Surrogate-model predictions

formula; method; remark; result
Pd7Se4(110)/Sn(110); estimated r2SCAN+rVV10; -; ideal work of separation (W_sep) 2.08 J m-2
Ru7B3(0001)/Rb2S3(110); estimated r2SCAN+rVV10; this method failed a lab check: work of separation; ideal work of separation (W_sep) 1.71 J m-2
I4/mcm TiSb2(112) on Fm-3m Pd(111); estimated r2SCAN+rVV10; -; ideal work of separation (W_sep) 3.23 J m-2
Zr2InN(0001)/MoGe2(001); estimated r2SCAN+rVV10; -; ideal work of separation (W_sep) 3.88 J m-2
WC(10-10)/CrN(100); estimated r2SCAN+rVV10; this method failed a lab check: work of separation; ideal work of separation (W_sep) 2.52 J m-2
Cd(0001) on BaO(001) (rock salt type); estimated r2SCAN+rVV10; this method failed a lab check: a work of adhesion's change between two substrates; separation work 0.66 J m-2
P6222 NbGe2(10-11) on Fm-3m TiC(100); estimated r2SCAN+rVV10; -; ideal work of separation (W_sep) 2.05 J m-2
Ta(110) on HfSiO4(101) (zircon type); estimated r2SCAN+rVV10; this method failed a lab check: a work of adhesion's change between two substrates; separation work 1.8 J m-2
YGe(010)/Cu3Sn(100); estimated r2SCAN+rVV10; -; ideal work of separation (W_sep) 1.95 J m-2
Al3Sc(111) on C-ended Ti3AlC(001) (antiperovskite type); estimated r2SCAN+rVV10; this method has passed no lab check, and failed one on pairs that react; separation work 2.69 J m-2
Cr(100)/Co2FeAl(100); estimated r2SCAN+rVV10; -; ideal work of separation (W_sep) 4.24 J m-2
I4/mcm Zr2Si(001) on P42/mnm SnO2(110); estimated r2SCAN+rVV10; this method failed a lab check: work of separation; ideal work of separation (W_sep) 4.92 J m-2
Bi2Ru2O7(111)/RbHoS2(0001); estimated r2SCAN+rVV10; this method failed a lab check: work of separation; ideal work of separation (W_sep) 0.41 J m-2
V3Si(100)/LaNi2(100); estimated r2SCAN+rVV10; -; ideal work of separation (W_sep) 3.54 J m-2
Pm-3m HoRh(110) on Pm-3m TiRu(100); estimated r2SCAN+rVV10; -; ideal work of separation (W_sep) 3.74 J m-2
P63/mcm Hf5Al3N(10-10) on Pna21 MgGeN2(010); estimated r2SCAN+rVV10; this method failed a lab check: work of separation; ideal work of separation (W_sep) 2.24 J m-2
PrOBr(001)/BaCl2(100); estimated r2SCAN+rVV10; -; ideal work of separation (W_sep) 0.3 J m-2
β-W(111)/LaCu2(0001); estimated r2SCAN+rVV10; -; ideal work of separation (W_sep) 4.55 J m-2
CuAu(101) on MoB(110) (α-MoB type); estimated r2SCAN+rVV10; this method has passed no lab check, and failed one on pairs that react; separation work 2.81 J m-2
P63/mmc Co(0001) on P63/mmc Hf(10-11); estimated r2SCAN+rVV10; -; ideal work of separation (W_sep) 4.48 J m-2
P63/mmc Os(0001) on P42/mnm MoO2(001); estimated r2SCAN+rVV10; -; ideal work of separation (W_sep) 2.4 J m-2
Pbcn W2C(010) on P4/ncc Sr3SiO5(110); estimated r2SCAN+rVV10; this method failed a lab check: work of separation; ideal work of separation (W_sep) 1.98 J m-2
KErS2(0001)/ThO2(111); estimated r2SCAN+rVV10; -; ideal work of separation (W_sep) 0.25 J m-2
Pd3S(001)/ScSe(100); estimated r2SCAN+rVV10; -; ideal work of separation (W_sep) 2.2 J m-2